Estimates, from a fitted model

ML-estimated band gap [eV]
CsSbZnSe3, 1.86
EuO₃, 2.51
Cu₀.₃Cd₀.₇TaN₂ (R-3m), 1.45
Cd₃As₁.₃₇P₀.₆₃, 0.19
CsSe₃.₈S₀.₂, 1.82
Tl₁.₅Na₀.₅S₅, 2.05
Y₀.₀₆Bi₁.₉₄O₃, 3.02
RbMn0.6Pt1.4Se4, 1.07
RbCr₅Se₈, 0.74
Ga2TeS4, 2.29
Fe2HfO6Ti0.9V0.1, 1.43
Yb₂S₁.₂₆Te₁.₇₄, 1.15
EuFeSeF, 1.52
KSr2Nb3O10, 3.36
AgCdIn₀.₈Al₀.₂S₃, 2.16
Rb3Ge2FSe11, 2.02
Cr₀.₈As₀.₂NbO₄, 2.45
Cs₃Zn₃In₃OsS₁₁, 2.11
Sn₃Te₀.₅W₀.₅O₆, 2.37
Ca4Lu3Hf2Ta3S20, 1.38
MoS₀.₇Se₁.₃, 1.67
H₈C₁₆Br₂O₂F₂, 2.06
Ba2As0.4Bi1.6Se5, 0.96
TeMo3Se7Br6, 1.34
GeSnO4, 3.98
AgFe0.98Ti0.02O2, 1.88
Na₀.₁K₂.₉Bi₆ClO₁₀, 2.89
MnGeAs₂, 0.85
Ge0.5Sn0.5Se, 0.95
La2Au2GeO8, 2.62
Ba₀.₉₂Ca₀.₀₈TiS₃, 0.40
Zn₀.₉₅S₀.₇₉Ga₀.₀₅P₀.₂₁, 2.78